1. amorphous Hf–Zr–Ta–O (17 at.% Hf, 11.8 at.% Zr, 3.9 at.% Ta and 67.3 at.% O): ML-r²SCAN (remark: a learned potential made the glass) ε_s 21.0
2. amorphous Si–Ti–Hf–O (24 at.% Si, 7 at.% Ti, 2.3 at.% Hf and 66.7 at.% O): ML-r²SCAN (remark: a learned potential made the glass) ε_s 5.90
3. amorphous La–P–Al–O (31.6 at.% La, 4.9 at.% P, 1.5 at.% Al and 62 at.% O): ML-r²SCAN (remark: a learned potential made the glass) ε_s 22.8
4. amorphous In63Ni37 oxide: ML-r²SCAN (remark: a learned potential made the glass) ε_s 15.4
5. amorphous As40Ge19Te41: ML-r²SCAN (remark: a learned potential made the glass) ε_s 20.4
6. amorphous Sn70Ir24In6 oxide: ML-r²SCAN (remark: a learned potential made the glass) ε_s 14.9
7. amorphous Te–Y–Al–O (23.3 at.% Te, 8.8 at.% Y, 3.2 at.% Al and 64.7 at.% O): ML-r²SCAN (remark: a learned potential made the glass) ε_s 16.5
8. amorphous Ta–Zr–Y–O (14.5 at.% Ta, 13.8 at.% Zr, 3.1 at.% Y and 68.6 at.% O): ML-r²SCAN (remark: a learned potential made the glass) ε_s 21.1
9. amorphous Sr–Ta–Si–O (18.4 at.% Sr, 12 at.% Ta, 7.1 at.% Si and 62.5 at.% O): ML-r²SCAN (remark: a learned potential made the glass) ε_s 12.4
10. amorphous Si67Al29Ca4 oxynitride with 62% N: ML-r²SCAN (remark: a learned potential made the glass) ε_s 8.4
11. amorphous In46As39Lu15 oxide: ML-r²SCAN (remark: a learned potential made the glass) ε_s 12.9
12. amorphous GeSiSe (atomic ratio Ge:Si:Se = 27:24:49): ML-r²SCAN (remark: a learned potential made the glass) ε_s 11.7